Estimates for ideal, clean interfaces

According to estimated r2SCAN+rVV10, P63/mmc Al5C3N(0001) on Pnnm FeP2(101) has a work of interfacial separation of 1.3 J/m².